Estimated by a model fitted to DFT

We ran ML-predicted r²SCAN+rVV10 on orthorhombic ScSi(111) on orthorhombic LaRh(010) and found that its work of separation W_sep is 1.8 J/m^2.

We ran ML-predicted r²SCAN+rVV10 on β-WP2(010) on orthorhombic SrSi6N8(100) (remark: this method failed a lab check: work of separation) and found that its work of separation W_sep is 2 J/m^2.

When Ta(110) bonded to scheelite-structured PbWO4(001) is calculated with ML-predicted r²SCAN+rVV10 (remark: this method failed a lab check: a work of adhesion's change between two substrates), the work of separation W_sep is 1.9 J/m^2.

We ran ML-predicted r²SCAN+rVV10 on hexagonal MoC(10-10) on spinel Mg2GeO4(110) (remark: this method failed a lab check: work of separation) and found that its work of separation W_sep is 1.3 J/m^2.

We ran ML-predicted r²SCAN+rVV10 on P42/mnm MgF2(110) on F-43m YNiSb(110) and found that its work of separation W_sep is 1.2 J/m^2.

We ran ML-predicted r²SCAN+rVV10 on P63/mmc Lu(0001) on Fd-3m LaRh2(111) and found that its work of separation W_sep is 3 J/m^2.

When Pm-3m RuAl(110) on I4/mmm WSi2(101) is calculated with ML-predicted r²SCAN+rVV10, the work of separation W_sep is 4.1 J/m^2.

When cubic LaRh2(110) on MoSi2-type TaNi2(112) is calculated with ML-predicted r²SCAN+rVV10, the work of separation W_sep is 4.3 J/m^2.

We ran ML-predicted r²SCAN+rVV10 on I4/mcm Mo5Si3(110) on Fm-3m Al(111) and found that its work of separation W_sep is 3.5 J/m^2.

When orthorhombic CoB(001) on orthorhombic SrCO3(001) is calculated with ML-predicted r²SCAN+rVV10 (remark: this method failed a lab check: work of separation), the work of separation W_sep is 1.2 J/m^2.

We ran ML-predicted r²SCAN+rVV10 on Fm-3m Pd(100) on R-3m PtCoO2(01-12) and found that its work of separation W_sep is 2.5 J/m^2.

When hexagonal ZrB2(10-11) on cubic Cu3Au(111) is calculated with ML-predicted r²SCAN+rVV10, the work of separation W_sep is 3.2 J/m^2.